Tb3Zn4Sn4 (C2/m)
functional: ML-r2SCAN meta-GGA
bare intraband plasma frequency ħω_p: 3.17 eV

Fe2TiF8 (C2/m)
functional: ML-r2SCAN+U shifted to the HSE06 gap
Abbe's number: 14.7

Nd6MnBi2 (P-62m)
functional: ML-r2SCAN meta-GGA
remark: 4f moments left out
energy change from FM to the most stable non-FM ordering: -5 meV per magnetic atom

Bi2Cr4O15 (C2), (001) surface
functional: ML-r2SCAN+rVV10
estimated forbidden gap width at the crystal surface: 2.34 eV

Ca17Al5Zn3In3 (R-3m)
functional: ML-r2SCAN meta-GGA
hyperbolic window width: 0.000 eV

CoRuSb6 (C2/m)
functional: ML-r2SCAN meta-GGA
elastic stiffness C44: 52.3 GPa

Ca3Mg21Ga12Pd4 (P2/m)
functional: ML-r2SCAN meta-GGA
total solar absorptance of an opaque surface: 29.5 %

P (P-1), substitutional silicon, in the growth that favours it most
functional: ML-r2SCAN+rVV10 with HSE06 band edges
remark: further charges may be stable
charge-state +1 formation energy (EF at the VB maximum): 0.49 eV